Learned estimates of DFT results for known or invented materials (not simulated directly)

crystal  method  result
FeNi3(111)/Hf2Ge(112) stack  ML-r²SCAN+rVV10  work function of FeNi3 minus that of Hf2Ge 1.25 eV
Pt6Si5(001)/Pd3S(001) stack  ML-r²SCAN+rVV10  work function of Pt6Si5 minus that of Pd3S 0.42 eV